{"formula": "VKScSe3", "sg": "Cmcm", "case": "at 300 K", "xc": "ML-r2SCAN meta-GGA", "isotope-pure lattice thermal conductivity (LTC) [W m⁻¹ K⁻¹]": 2.67}
{"formula": "MgBe4Ga2Si2N8", "sg": "P2/c", "xc": "ML-r2SCAN+rVV10", "r2SCAN-BTE orientationally averaged lattice thermal conductivity at room temperature in the isotopically pure limit [W m⁻¹ K⁻¹]": 26.7}
{"formula": "LiZn2AlS4", "sg": "Pmn2_1", "xc": "ML-r2SCAN meta-GGA", "r2SCAN-BTE orientationally averaged lattice thermal conductivity at room temperature in the isotopically pure limit [W m⁻¹ K⁻¹]": 12.9}
{"formula": "laurionite-type Pb(OH)Br", "case": "T = 300 K", "xc": "ML-r2SCAN meta-GGA", "isotope-pure lattice thermal conductivity (LTC) [W m⁻¹ K⁻¹]": 0.93}
{"formula": "BeZn2BiF3", "sg": "P21/c", "case": "at 300 K", "xc": "ML-r2SCAN+rVV10", "isotope-pure lattice thermal conductivity (LTC) [W m⁻¹ K⁻¹]": 1.41}
{"formula": "CoCu2GeSe4", "sg": "Ama2", "xc": "ML-r2SCAN+rVV10", "r2SCAN-BTE orientationally averaged lattice thermal conductivity at room temperature in the isotopically pure limit [W m⁻¹ K⁻¹]": 5.2}
{"formula": "GdPb2IO3", "sg": "Pbam", "case": "at 300 K", "xc": "ML-r2SCAN meta-GGA", "isotope-pure lattice thermal conductivity (LTC) [W m⁻¹ K⁻¹]": 1.75}
{"formula": "Ra6Pu3Fe2Cu4S15", "sg": "Cc", "case": "temperature: 300", "xc": "ML-r2SCAN meta-GGA", "r2SCAN-BTE orientationally averaged lattice thermal conductivity at room temperature in the isotopically pure limit [W m⁻¹ K⁻¹]": 1.00}
{"formula": "CaMnSn", "sg": "P4/nmm", "case": "T = 300 K", "xc": "ML-r2SCAN meta-GGA", "isotope-pure lattice thermal conductivity (LTC) [W m⁻¹ K⁻¹]": 4.9}
{"formula": "La5V2O12", "sg": "C2", "case": "at 300 K", "xc": "ML-r2SCAN+U", "isotope-pure lattice thermal conductivity (LTC) [W m⁻¹ K⁻¹]": 3.6}
{"formula": "K3Sr21CrBi9SbTe12", "sg": "P4_2/nnm", "case": "T = 300 K", "xc": "ML-r2SCAN meta-GGA", "isotope-pure lattice thermal conductivity (LTC) [W m⁻¹ K⁻¹]": 2.05}
{"formula": "Mg6Ge2Si", "sg": "Immm", "case": "T = 300 K", "xc": "ML-r2SCAN meta-GGA", "isotope-pure lattice thermal conductivity (LTC) [W m⁻¹ K⁻¹]": 7.3}
{"formula": "In3AsS6", "sg": "P4_12_12", "case": "T = 300 K", "xc": "ML-r2SCAN meta-GGA", "isotope-pure lattice thermal conductivity (LTC) [W m⁻¹ K⁻¹]": 1.17}
{"formula": "Ba2Cu(BO3)2", "sg": "P2_1/c", "case": "T = 300 K", "xc": "ML-r2SCAN meta-GGA", "isotope-pure lattice thermal conductivity (LTC) [W m⁻¹ K⁻¹]": 2.38}
{"formula": "K3La(PO4)2", "sg": "P2_1/m", "case": "T = 300 K", "xc": "ML-r2SCAN meta-GGA", "isotope-pure lattice thermal conductivity (LTC) [W m⁻¹ K⁻¹]": 1.12}
{"formula": "PmTh2Pd2S6", "sg": "C2/c", "case": "at 300 K", "xc": "ML-r2SCAN+rVV10", "isotope-pure lattice thermal conductivity (LTC) [W m⁻¹ K⁻¹]": 1.19}
{"formula": "CsCrO2", "sg": "P2/c", "case": "T = 300 K", "xc": "ML-r2SCAN+U", "isotope-pure lattice thermal conductivity (LTC) [W m⁻¹ K⁻¹]": 8.0}
{"formula": "PbZnSe2", "sg": "Ima2", "xc": "ML-r2SCAN meta-GGA", "r2SCAN-BTE orientationally averaged lattice thermal conductivity at room temperature in the isotopically pure limit [W m⁻¹ K⁻¹]": 0.88}
{"formula": "La2AuGaTe4", "sg": "I-42m", "case": "temperature: 300", "xc": "ML-r2SCAN+rVV10", "r2SCAN-BTE orientationally averaged lattice thermal conductivity at room temperature in the isotopically pure limit [W m⁻¹ K⁻¹]": 0.67}
{"formula": "SrGd2Se4", "sg": "I-42d", "case": "at 300 K", "xc": "ML-r2SCAN meta-GGA", "isotope-pure lattice thermal conductivity (LTC) [W m⁻¹ K⁻¹]": 1.21}
{"formula": "NaEu3BC3N3", "sg": "P4/mmm", "xc": "ML-r2SCAN meta-GGA", "r2SCAN-BTE orientationally averaged lattice thermal conductivity at room temperature in the isotopically pure limit [W m⁻¹ K⁻¹]": 3.3}
{"formula": "Ca2V3O8", "sg": "P6_3", "case": "T = 300 K", "xc": "ML-r2SCAN+U", "isotope-pure lattice thermal conductivity (LTC) [W m⁻¹ K⁻¹]": 2.94}
{"formula": "KBiO3", "sg": "R-3c", "case": "at 300 K", "xc": "ML-r2SCAN meta-GGA", "isotope-pure lattice thermal conductivity (LTC) [W m⁻¹ K⁻¹]": 3.4}
{"formula": "BaBi2Fe4O12", "sg": "I4/m", "case": "at 300 K", "xc": "ML-r2SCAN meta-GGA", "isotope-pure lattice thermal conductivity (LTC) [W m⁻¹ K⁻¹]": 3.9}
{"formula": "CaTi2ZnO6", "sg": "R-3c", "case": "temperature: 300", "xc": "ML-r2SCAN meta-GGA", "r2SCAN-BTE orientationally averaged lattice thermal conductivity at room temperature in the isotopically pure limit [W m⁻¹ K⁻¹]": 3.8}
{"formula": "YF3", "sg": "Pnma", "case": "T = 300 K", "xc": "ML-r2SCAN meta-GGA", "isotope-pure lattice thermal conductivity (LTC) [W m⁻¹ K⁻¹]": 4.7}
{"formula": "KTlMnO2", "sg": "Pc", "case": "at 300 K", "xc": "ML-r2SCAN+U", "isotope-pure lattice thermal conductivity (LTC) [W m⁻¹ K⁻¹]": 0.79}
{"formula": "Sr6Mg7H26", "sg": "Immm", "case": "T = 300 K", "xc": "ML-r2SCAN meta-GGA", "isotope-pure lattice thermal conductivity (LTC) [W m⁻¹ K⁻¹]": 3.7}
{"formula": "Na8SiSb4", "sg": "P2", "case": "T = 300 K", "xc": "ML-r2SCAN+rVV10", "isotope-pure lattice thermal conductivity (LTC) [W m⁻¹ K⁻¹]": 0.65}
{"formula": "HgZn2Te2S", "sg": "P-6", "case": "T = 300 K", "xc": "ML-r2SCAN+rVV10", "isotope-pure lattice thermal conductivity (LTC) [W m⁻¹ K⁻¹]": 1.59}
{"formula": "Sr4SeO3", "sg": "C2/m", "case": "T = 300 K", "xc": "ML-r2SCAN+rVV10", "isotope-pure lattice thermal conductivity (LTC) [W m⁻¹ K⁻¹]": 4.5}
{"formula": "Bi7Ti16SbO44", "sg": "P1", "case": "T = 300 K", "xc": "ML-r2SCAN meta-GGA", "isotope-pure lattice thermal conductivity (LTC) [W m⁻¹ K⁻¹]": 1.75}